Surrogate-model predictions

Calculations on P-62m Pd2Si(10-10) on Im-3m Na(110) with ML-predicted r2SCAN+rVV10 yield a work of separation of 1.7 J/m^2.
Calculations on R$\bar{3}$ Y$_{6}$WO$_{12}$(10$\bar{1}$1) covered by Fm$\bar{3}$m CoSi$_{2}$(110) with ML-predicted r2SCAN+rVV10 (remark: this method failed a lab check: work of separation) yield a work of separation of 1.69 J/m^2.
With ML-predicted r2SCAN+rVV10, we obtain for F$\bar{4}$3m BeTe(110) covered by P6$_{3}$/mmc Zn(0001) (remark: this method failed a lab check: work of separation) a work of separation of 0.29 J/m^2.
With ML-predicted r2SCAN+rVV10, we obtain for I$\bar{4}$ Cu$_{2}$ZnSnS$_{4}$(001) covered by Fm$\bar{3}$m HgF$_{2}$(100) a work of separation of 1.18 J/m^2.
With ML-predicted r2SCAN+rVV10, we obtain for I$\bar{4}$2d ZnSnSb$_{2}$(100) covered by P6$_{3}$22 Ni$_{3}$N(10$\bar{1}$1) (remark: this method failed a lab check: work of separation) a work of separation of 2.47 J/m^2.
Calculations on R$\bar{3}$m Ca$_{2}$AsI(0001) covered by Cmce Ga(111) with ML-predicted r2SCAN+rVV10 (remark: this method failed a lab check: work of separation) yield a work of separation of 0.29 J/m^2.
Calculations on R$\bar{3}$m RbTbSe$_{2}$(11$\bar{2}$0) covered by P6$_{3}$/mmc Sm(0001) with ML-predicted r2SCAN+rVV10 (remark: this method failed a lab check: work of separation) yield a work of separation of 1.41 J/m^2.
With ML-predicted r2SCAN+rVV10, we obtain for I$\bar{4}$3d Y$_{2}$C$_{3}$(100) covered by I4/mmm Hf$_{3}$Te$_{2}$(001) a work of separation of 1.11 J/m^2.
Calculations on C2/c Ta6S(100) on P21/m ZrS3(001) with ML-predicted r2SCAN+rVV10 (remark: this method failed a lab check: work of separation) yield a work of separation of 2.59 J/m^2.
With ML-predicted r2SCAN+rVV10, we obtain for I23 Bi$_{12}$GeO$_{20}$(110) covered by Pm$\bar{3}$n Mo$_{3}$Ga(110) (remark: this method failed a lab check: work of separation) a work of separation of 2.68 J/m^2.
Calculations on I4$_{1}$/a SrMoO$_{4}$(101) covered by Fm$\bar{3}$m Al(110) with ML-predicted r2SCAN+rVV10 (remark: this method failed a lab check: work of separation) yield a work of separation of 0.59 J/m^2.
Calculations on P6$_{3}$mc CdS(10$\bar{1}$0) covered by Fm$\bar{3}$m Li$_{2}$S(111) with ML-predicted r2SCAN+rVV10 yield a work of separation of 0.67 J/m^2.
With ML-predicted r2SCAN+rVV10, we obtain for Pnma K$_{2}$SO$_{4}$(100) covered by Fm$\bar{3}$m Pt(100) (remark: this method failed a lab check: work of separation) a work of separation of 0.33 J/m^2.
Calculations on Im$\bar{3}$m V(100) covered by P6$_{3}$/mmc Ti(0001) with ML-predicted r2SCAN+rVV10 yield a work of separation of 4.28 J/m^2.
With ML-predicted r2SCAN+rVV10, we obtain for P4$_{2}$/mnm RuO$_{2}$(100) covered by Pnma Ni$_{2}$Si(001) a work of separation of 2.89 J/m^2.
Calculations on Pm$\bar{3}$n Mo$_{3}$Ge(100) covered by Cmcm TaB(010) with ML-predicted r2SCAN+rVV10 yield a work of separation of 5.15 J/m^2.
Calculations on Cmcm HfSi$_{2}$(010) covered by I4$_{1}$/amd MoB(001) with ML-predicted r2SCAN+rVV10 yield a work of separation of 3.98 J/m^2.
Calculations on P63/mcm Nb5N6(10-10) on Pm-3m TmAu(110) with ML-predicted r2SCAN+rVV10 yield a work of separation of 3.33 J/m^2.
Calculations on Im$\bar{3}$m Cs(100) covered by Pm$\bar{3}$m SmRh(110) with ML-predicted r2SCAN+rVV10 yield a work of separation of 0.68 J/m^2.
With ML-predicted r2SCAN+rVV10, we obtain for Pm$\bar{3}$m HoTl(100) covered by I4/mcm Ta$_{2}$B(101) a work of separation of 3.61 J/m^2.
With ML-predicted r2SCAN+rVV10, we obtain for P4$_{2}$/mnm Bi$_{2}$MgO$_{6}$(110) covered by P6$_{3}$/mmc RhTe(10$\bar{1}$0) (remark: this method failed a lab check: work of separation) a work of separation of 1.35 J/m^2.
Calculations on Pnma Cr3C(011) on Fm-3m ScB12(100) with ML-predicted r2SCAN+rVV10 yield a work of separation of 5.36 J/m^2.
Calculations on Pnma GeS(001) covered by I$\bar{4}$2d SiO$_{2}$(001) with ML-predicted r2SCAN+rVV10 yield a work of separation of 1.14 J/m^2.
With ML-predicted r2SCAN+rVV10, we obtain for Pm$\bar{3}$m MgAu(110) covered by Pnnm Pd$_{2}$B(010) a work of separation of 2.58 J/m^2.
With ML-predicted r2SCAN+rVV10, we obtain for F-43m GaP(111)A on Fm-3m Na2O(111) a work of separation of 1.26 J/m^2.
With ML-predicted r2SCAN+rVV10, we obtain for I4/mmm Sr$_{2}$ZnN$_{2}$(001) covered by Pm$\bar{3}$m SrMnO$_{3}$(100) a work of separation of 3.46 J/m^2.
With ML-predicted r2SCAN+rVV10, we obtain for I4/mmm WSi$_{2}$(110) covered by I4/mmm In(110) a work of separation of 1.76 J/m^2.
With ML-predicted r2SCAN+rVV10, we obtain for Fdd2 PtF$_{4}$(100) covered by R$\bar{3}$ ZnPdF$_{6}$(01$\bar{1}$2) a work of separation of 0.92 J/m^2.
Calculations on P63/mmc Tb(10-11) on Fm-3m Al(111) with ML-predicted r2SCAN+rVV10 yield a work of separation of 2.45 J/m^2.
Calculations on I$\bar{4}$2d CuAlS$_{2}$(110) covered by R$\bar{3}$m KSmS$_{2}$(0001) with ML-predicted r2SCAN+rVV10 yield a work of separation of 0.26 J/m^2.
Calculations on Pmc2$_{1}$ InGaN$_{2}$(100) [wurtzite (11-20)] covered by I4$_{1}$/a CaZnF$_{4}$(101) with ML-predicted r2SCAN+rVV10 yield a work of separation of 1.37 J/m^2.
Calculations on R-3m CuRhO2(11-20) on R-3m CuInO2(01-12) with ML-predicted r2SCAN+rVV10 yield a work of separation of 1.3 J/m^2.